Output of a DFT surrogate for possibly hypothetical materials (not calculations)

Task: estimate the ML-PBE0 result for orthorhombic ScGdO3 (remark: without LO-TO splitting).
Answer: highest zone-center phonon 671 cm⁻¹

Task: estimate the ML-r²SCANh result for cubic Pd2ZnHfPr2O10 in Pa-3 (remark: without LO-TO splitting).
Answer: highest zone-center phonon 710 cm⁻¹